Machine-learning estimates, not calculations

ML-r2SCAN+rVV10 gives rock-salt PaN(100) on top of cubic FeRh(100) a W_sep of 3.17 J m⁻². ML-r2SCAN+rVV10 gives tetragonal Ta₂Ni(101) on top of trigonal TiSe₂(0001) a W_sep of 2.28 J m⁻². ML-r2SCAN+rVV10 predicts that P3121 IrGe4(10-10) on Pm-3m TiRe(100) has a W_sep of 4.16 J m⁻². ML-r2SCAN+rVV10 predicts that P-6m2 WN(0001) on I4/mcm CoSn2(100) has a W_sep of 2.8 J m⁻². ML-r2SCAN+rVV10 gives Cu(111) on Si-ended CoSi(111) (FeSi structure) (remark: this method has passed no lab check, and failed one on pairs that react) a W_sep of 3.19 J m⁻². ML-r2SCAN+rVV10 gives P6322 Ni3N(10-11) on P63/mmc Ti(10-10) a W_sep of 5.45 J m⁻². ML-r2SCAN+rVV10 gives cubic TiC(100) on top of kesterite Cu₂ZnGeTe₄(100) (remark: this method failed a lab check: work of separation) a W_sep of 0.48 J m⁻². ML-r2SCAN+rVV10 gives cubic TaIr₃(100) on top of cubic TmAu(110) a W_sep of 4.04 J m⁻². ML-r2SCAN+rVV10 gives antiperovskite Ti₃AlN(111) on top of rhombohedral CaSnF₆(011̄2) (remark: this method failed a lab check: work of separation) a W_sep of 3.04 J m⁻². ML-r2SCAN+rVV10 predicts that tetragonal Fe₂B(211) on top of cubic V₃Ge(100) has a W_sep of 4.11 J m⁻². ML-r2SCAN+rVV10 predicts that cubic Ir(110) on top of tetragonal Zr₅Te₄(110) has a W_sep of 3.06 J m⁻². ML-r2SCAN+rVV10 predicts that cubic HoTl(111) on top of tetragonal Ta₃B₂(111) has a W_sep of 3.35 J m⁻².